Estimates, from a fitted model

For each compound: ML-estimated band gap [eV]; ML-estimated mean atomic volume [Å³]; ML-estimated Debye temperature Θ_D [K]
LaMnAs0.13P0.87O = 1.00 18.0 296
Te0.5GaS0.5 = 1.89 25 213
Mg1.94Zn0.06SiO4 = 8.16 10.0 771
RbLu7S11 = 2.21 25 242
Fe2AsO2 = 0.83 12.5 372
ScCs2AgCl6 = 4.58 29 188
H5Na3S16Te4 = 2.27 22 200
BaMgO2 = 5.04 16.1 390
Pr2.97Nd0.03ReO8 = 1.84 13.8 376
Rb3SbO4 = 3.86 21 214
FeGe2O5 = 2.72 10.8 535
KAg2PO4 = 3.16 14.4 255
SrHf(AsO4)2 (No. 12) = 4.94 14.6 358
Ga0.91Sb1.09Se0.3 = 0.64 28 241
NaPBr2O8 = 4.90 14.7 284
Mg1.2Cd1.8P2 = 1.33 21 295